Task: estimate the ML-r2SCAN meta-GGA result for a neutral Na vacancy in Na₂Ba₂WO₂S₄ [No. 2] (at the Na-rich extreme).
Answer: defect formation energy 3.5 eV

Task: estimate the ML-r2SCAN+rVV10 result for a neutral Zn vacancy in ordered ZnTe₀.₆Se₀.₄ [No. 139] (at the Zn-rich extreme).
Answer: defect formation energy 0.8 eV

Task: estimate the ML-r2SCAN+rVV10 result for a neutral S vacancy in CaWMo₂S₄ [No. 2] (at the S-rich extreme).
Answer: defect formation energy 3.7 eV

Task: estimate the ML-r2SCAN meta-GGA result for a neutral S vacancy in PoS₂ [No. 166] (at the S-rich extreme).
Answer: defect formation energy 1.0 eV

Q: What does ML-r2SCAN+rVV10 give for a neutral Ti vacancy in ScTi2AgSn2S8 [Pnma] (Ti-rich)?
A: The defect formation energy is 5.6 eV.

Task: estimate the ML-r2SCAN meta-GGA result for a neutral Cu vacancy in CuNi₄O₅ [No. 58] (at the Cu-rich extreme).
Answer: defect formation energy 1.4 eV

Q: What does ML-r2SCAN meta-GGA give for a neutral Ti vacancy in TiAsS [No. 129] (at the Ti-rich extreme)?
A: The defect formation energy is 2.9 eV.

Q: What does ML-r2SCAN meta-GGA give for a neutral Rh vacancy in Mg₅PdRh₆ [No. 65] (at the Rh-rich extreme)?
A: The defect formation energy is 1.0 eV.

Q: What does ML-r2SCAN meta-GGA give for a neutral Mg vacancy in MgZnSi₂Sb₄ [No. 82] (at the Mg-rich extreme)?
A: The defect formation energy is 2.3 eV.

Q: What does ML-r2SCAN meta-GGA give for a neutral S vacancy in AlZr₄S₈ [No. 166] (at the S-rich extreme)?
A: The defect formation energy is 3.7 eV.

Task: estimate the ML-r2SCAN meta-GGA result for a neutral O vacancy in Cu₆O₁₃ [No. 114] (at the O-rich extreme).
Answer: defect formation energy -0.1 eV

Q: What does ML-r2SCAN+rVV10 give for a neutral Te vacancy in Pu₈AsTe₄O₃ [No. 166] (at the Te-rich extreme)?
A: The defect formation energy is 3.9 eV.

Q: What does ML-r2SCAN meta-GGA give for a neutral N vacancy in Zr₂Al₇N₁₄ [No. 38] (at the N-rich extreme)?
A: The defect formation energy is -0.4 eV.

Q: What does ML-r2SCAN meta-GGA give for a neutral Se vacancy in Ca₃Zn₃Se₂O₁₂ [No. 230] (at the Se-rich extreme)?
A: The defect formation energy is 10.0 eV.

Q: What does ML-r2SCAN meta-GGA give for a neutral O vacancy in NiSb₃O₆ [No. 77] (at the O-rich extreme)?
A: The defect formation energy is 3.1 eV.

Q: What does ML-r2SCAN meta-GGA give for a neutral Cd vacancy in CdAl₂S₄ [No. 62] (at the Cd-rich extreme)?
A: The defect formation energy is 3.8 eV.